Estimates, from a fitted model

ML-estimated band gap [eV]
CoGe3P3: 0.87
BrHHg: 3.69
CuGa2Se4Tl: 1.49
K1.96Na0.04In3AgSe6: 1.74
EuHO [F-43m, #216]: 1.68
KSeSmTe: 2.38
MgNaP: 1.88
Ba2MgNi3O6: 1.98